Estimated by a model fitted to DFT

## GeO2 [P3121], Al migration by the interstitial mechanism, α-quartz, charge -1
ML-estimated HSE06 results
migration barrier: 1.93 eV